These calculated values have been blurred a little, so none is exact.

The approximate hybrid DFT (HSE06) data give the migration barrier (in all three dimensions) for Au interstitial migration in corundum aluminum(III) oxide (-1 charge state) (remark: In r2SCAN a form with the displaced host atom further from the guest, or the host further rearranged, lies up to 0.1 eV below the lowest compact form) as about 0.7 eV.
Going by approximate hybrid DFT (HSE06), the binding energy (positive if they attract) (between neutral defects) for Ga on Mg's site next to Li on Mg's site in MgO (Fm-3m) should be about 5.88 eV.
The transition level below conduction band (-3/-4) that approximate hybrid DFT (HSE06) assigns to a Mg-for-Ga substitution next to a missing Ga atom in β-gallium sesquioxide (C2/m) (remark: Mg_Ga–v_Ga(-3) may not be converged; Mg_Ga–v_Ga(-4) may not be converged; Mg_Ga–v_Ga can rearrange into a lower defect) is 1.64 eV.
Estimated segregation energy at the deepest site for the W host with Mg solute at T = 900 K (approximate DFT (r2SCAN)): -0.95 eV.
With approximate PBE0, the binding energy (positive if they attract) (N_O(+1) + N_O(+1) → N_O–N_O(+2)) for N on O's site next to N on O's site in MgO (Fm-3m) is about 3.03 eV.
The table lists the approximate DFT (r2SCAN) segregation energy at the deepest site for the Ta host with K solute at T = 800 K as -1.75 eV.
The approximate hybrid DFT (HSE06) number for the transition level below conduction band (-2/-4) of a Si-for-Y substitution next to a missing Y atom in cubic yttrium sesquioxide (Ia-3) (remark: the host may rearrange around Si_Y–v_Y(-4); Si_Y–v_Y(-4) may not be converged) is about 0.35 eV.
